Estimates for ideal, clean interfaces

Cmcm VB(010) on Fdd2 Ba3P4(010) was studied in estimated r²SCAN+rVV10 (remark: this method failed a lab check: work of separation), where its work of separation per unit area equals 2.56 J m-2.